Within ML-r2SCAN, Na$_{3}$ZnIn$_{13}$SiPd$_{6}$ (Pnma, orthorhombic) is found to have an imaginary part of the dielectric constant due to interband transitions at 1 eV of 44.7.
Within ML-r2SCAN, Y$_{4}$NS$_{3}$ (Cmmm, orthorhombic) is found to have an imaginary part of the dielectric constant due to interband transitions at 1 eV of 20.7.
AuRhNbTi (Pmm2, orthorhombic) was studied in ML-r2SCAN, where its imaginary part of the dielectric constant due to interband transitions at 1 eV equals 48.0.
Within ML-r2SCAN, Rh$_{3}$Sc (R$\bar{3}$m, rhombohedral) is found to have an imaginary part of the dielectric constant due to interband transitions at 1 eV of 62.
Ni$_{2}$Sr$_{3}$Ge$_{3}$ (Cmcm, orthorhombic) was studied in ML-r2SCAN, where its imaginary part of the dielectric constant due to interband transitions at 1 eV equals 19.2.
YTi2Al (Cmcm) was studied in ML-r2SCAN, where its imaginary part of the dielectric constant due to interband transitions at 1 eV equals 33.7.
IrPtZr$_{2}$ (Pmn2$_{1}$, orthorhombic) was studied in ML-r2SCAN, where its imaginary part of the dielectric constant due to interband transitions at 1 eV equals 30.0.
RhCrZn$_{2}$Al$_{7}$ (P6/mmm, hexagonal) was studied in ML-r2SCAN, where its imaginary part of the dielectric constant due to interband transitions at 1 eV equals 46.8.
Within ML-r2SCAN, La3Si4AgAu2C2 (Cmcm) is found to have an imaginary part of the dielectric constant due to interband transitions at 1 eV of 20.5.
Pd$_{2}$RhLa$_{3}$ (Cmmm, orthorhombic) was studied in ML-r2SCAN, where its imaginary part of the dielectric constant due to interband transitions at 1 eV equals 14.2.
Ag$_{6}$In$_{3}$As$_{6}$SeS$_{2}$ (P$\bar{6}$m2, hexagonal) was studied in ML-r2SCAN, where its imaginary part of the dielectric constant due to interband transitions at 1 eV equals 9.8.
WYBa$_{2}$O$_{6}$ (Fm$\bar{3}$m, cubic) was studied in ML-r2SCAN, where its imaginary part of the dielectric constant due to interband transitions at 1 eV equals 0.156.
Within ML-r2SCAN, Zr3Ti3Au10 (C2/m) is found to have an imaginary part of the dielectric constant due to interband transitions at 1 eV of 33.8.
Within ML-r2SCAN, Pd$_{9}$Ta$_{36}$La$_{2}$Ba (R3m, rhombohedral) is found to have an imaginary part of the dielectric constant due to interband transitions at 1 eV of 52.3.
Within ML-r2SCAN, Al$_{4}$AuAg$_{3}$Sr$_{2}$ (P$\bar{4}$m2, tetragonal) is found to have an imaginary part of the dielectric constant due to interband transitions at 1 eV of 30.9.
Within ML-r2SCAN, La8Au2Al3 (Cmmm) is found to have an imaginary part of the dielectric constant due to interband transitions at 1 eV of 39.1.
Within ML-r2SCAN, GaNi$_{6}$Fe (P4/mmm, tetragonal) is found to have an imaginary part of the dielectric constant due to interband transitions at 1 eV of 50.9.
Within ML-r2SCAN, Y$_{6}$Zn$_{2}$Te$_{3}$Rh$_{8}$ (P6$_{3}$/mmc, hexagonal) is found to have an imaginary part of the dielectric constant due to interband transitions at 1 eV of 29.0.
Within ML-r2SCAN, Zn$_{6}$Co$_{6}$La (Immm, orthorhombic) is found to have an imaginary part of the dielectric constant due to interband transitions at 1 eV of 41.8.
Sn$_{2}$NiFeY (I$\bar{4}$m2, tetragonal) was studied in ML-r2SCAN, where its imaginary part of the dielectric constant due to interband transitions at 1 eV equals 27.3.
ThRhC2 (Amm2) was studied in ML-r2SCAN, where its imaginary part of the dielectric constant due to interband transitions at 1 eV equals 8.1.
Zr$_{6}$TeBr (R32, rhombohedral) was studied in ML-r2SCAN, where its imaginary part of the dielectric constant due to interband transitions at 1 eV equals 35.4.
Rh5Sb3 (Pbam) was studied in ML-r2SCAN, where its imaginary part of the dielectric constant due to interband transitions at 1 eV equals 33.0.
AlGaZnNb (I$\bar{4}$m2, tetragonal) was studied in ML-r2SCAN, where its imaginary part of the dielectric constant due to interband transitions at 1 eV equals 17.0.
CaZn2Al (Pnma) was studied in ML-r2SCAN, where its imaginary part of the dielectric constant due to interband transitions at 1 eV equals 32.1.
In$_{3}$Ba$_{2}$Mg (Cmmm, orthorhombic) was studied in ML-r2SCAN, where its imaginary part of the dielectric constant due to interband transitions at 1 eV equals 32.6.
ZnMn$_{3}$Nb$_{2}$ (P6$_{3}$/mmc, hexagonal) was studied in ML-r2SCAN, where its imaginary part of the dielectric constant due to interband transitions at 1 eV equals 50.9.
Within ML-r2SCAN, SnPd$_{2}$Mg (Fm$\bar{3}$m, cubic) is found to have an imaginary part of the dielectric constant due to interband transitions at 1 eV of 2.44.
Within ML-r2SCAN, Co$_{4}$YSi$_{2}$ (P4$_{2}$/mnm, tetragonal) is found to have an imaginary part of the dielectric constant due to interband transitions at 1 eV of 37.6.
Al$_{2}$In$_{3}$AuLa$_{3}$ (P$\bar{6}$2m, hexagonal) was studied in ML-r2SCAN, where its imaginary part of the dielectric constant due to interband transitions at 1 eV equals 37.5.
AgCu$_{2}$Ca$_{3}$Y$_{3}$ (P$\bar{6}$2m, hexagonal) was studied in ML-r2SCAN, where its imaginary part of the dielectric constant due to interband transitions at 1 eV equals 32.6.
Within ML-r2SCAN, AlIn$_{2}$Pd$_{5}$ (Pbam, orthorhombic) is found to have an imaginary part of the dielectric constant due to interband transitions at 1 eV of 39.8.